Calculated results with some random noise added

crystal	system	theory	transition level above valence band (0/-1) [eV]
w-AlN	Li on Al's site	approximate HSE06	0.78